Neural-network predictions for possibly hypothetical materials (not simulated directly)

Compound & Space group & Theory & Remark & Result \\
\hline
RbNdSe$_{2}$(0001) (R-3m) with an Al$_{2}$O$_{3}$(0001) (R-3c) overlayer & - & ML-r2SCAN+rVV10 with HSE06 band edges & 4f levels left out & conduction offset (film less substrate) 2.7 eV \\
La₃MnAlS₇ & P6₃, no. 173 & ML-r2SCAN & - & distance to the next conduction band of its spin 0.0 eV \\
HgAlCl$_{3}$ & No. 4 & ML-r2SCAN + spin-orbit coupling & - & valence spin splitting 9.1 meV \\
La$_{5}$Pt$_{2}$Al & No. 140 & ML-r2SCAN & - & lowest plasmon 11 eV \\
Li2Y2Te3S & C2 & ML-r2SCAN+rVV10 & - & hole density of states mass 0.7 m_e \\
Sc$_{5}$ZrIn$_{4}$ & No. 123 & ML-r2SCAN & - & unscreened plasma energy of free electrons 3.1 eV \\
CsSm$_{2}$I$_{7}$ & No. 2 & ML-r2SCAN shifted to the HSE06 gap + spin-orbit coupling & - & onset of direct absorption at 10 per μm 3.7 eV \\
Cd$_{2}$MnSe$_{3}$ & No. 7 & ML-r2SCAN & - & vibrational free energy (600 K) -207 meV/atom \\